Machine-learning estimates, not calculations

Formula	Case	Theory	Binding energy (positive if bound) for F<sub>O</sub> (q = +1) + Re<sub>Al</sub> (q = 0) ⇌ (F<sub>O</sub>–Re<sub>Al</sub>) (q = +1) [eV]
corundum (aluminum oxide)	Re<sub>Al</sub>-F<sub>O</sub> pair	ML-estimated DFT-HSE06	0.24